# Approximate values from a learned model for materials that may not exist (not calculations)

ML-r2SCAN+rVV10 run on V₂TiSe₄ (C2/m, No. 12) finished: vibrational free energy at 1000 K = -376 meV/atom
ML-r²SCAN run on Zn₅CuSr₆ (P4bm, No. 100) finished: vibrational free energy at 1000 K = -542 meV/atom
ML-r²SCAN run on Mo₃Ti₂Si (P6₃/mmc, No. 194) finished: vibrational free energy at 1000 K = -334 meV/atom
ML-r2SCAN+rVV10 run on La₂NBr₂Cl (C2/m, No. 12) finished: vibrational free energy at 1000 K = -412 meV/atom
ML-r²SCAN run on NbSr₂N₃ (C2/c, No. 15) finished: vibrational free energy at 1000 K = -279 meV/atom
ML-r²SCAN run on CdAs₂Se₆ (C2/c, No. 15) finished: vibrational free energy at 1000 K = -481 meV/atom
ML-r2SCAN+rVV10 run on Ge₂SeCl₂ (R3m, No. 160) finished: vibrational free energy at 1000 K = -469 meV/atom
ML-r2SCAN+U run on NbFeCa₄O₈ (P1, No. 1) finished: vibrational free energy at 1000 K = -234 meV/atom